Estimates, from a fitted model

Columns: ML-estimated thermal conductivity [W/(cm K)]; ML-estimated bulk modulus [gigapascals]; ML-estimated formation energy [eV/atom]; ML-estimated Debye temperature Θ_D [kelvins]
Gd1.9Dy0.1O3: 0.0401 130 -3.79 375
Li1.78As0.2Se1.22: 0.0136 31 -1.14 272
Y3FeGaSe7: 0.0108 58 -1.53 243
RbDySrTe3: 0.0111 26 -1.67 167
GaIO: 0.0350 30 -1.47 199
Na2ZrTeO6: 0.0373 140 -2.32 577
Bi1.81Pb0.19Pd: 0.141 71 -0.23 155
KCdAs: 0.0252 31 -0.50 217
cubic Mg1.9Ca0.1Ge (space group Fm-3m): 0.0373 53 -0.38 467
AgPSe2: 0.0076 38 -0.14 179
BaMg2As2: 0.0495 45 -1.09 318
FCl: 0.0177 7.7 -0.50 167
Cu3NbS2.4Se1.6: 0.0284 43 -0.66 273
Be12Re: 0.366 150 -0.12 835
V0.5Cr0.5FeP: 0.082 190 -0.67 571
AgSn0.23Sb0.77Se2: 0.00361 49 -0.25 182
Ba2SiOF6: 0.0153 55 -3.90 300
Cs21Tl3Os12O16: 0.0085 33 -0.96 138
MgZn4Ag9Te11Sb: 0.00428 39 -0.31 159
SiGa4ClO11: 0.0267 76 -1.92 411
Cd2Ge2BAs5: 0.0299 77 -0.08 268
Ga4Se3: 0.0158 41 -0.59 254
Fe2.94Ti0.06O4 (space group Fd-3m): 0.063 170 -1.69 523
monoclinic Yb2C2O7 (space group C2/m): 0.0417 110 -2.68 423
CuCrTe2: 0.0137 52 -0.31 173
monoclinic Al2Si2S7 (space group C2/m): 0.0305 29 -1.05 309
Cd2Sn0.2Si0.8: 0.050 59 0.01 240
CaB2H4Se6: 0.0138 16 -0.51 181
orthorhombic Sr4GeN4 (space group Pnma): 0.0219 76 -0.84 328
EuBr3: 0.0114 24 -2.03 149
CsY0.94Lu0.06F4: 0.0161 40 -3.98 249
TiNbSCl2: 0.0301 45 -1.53 269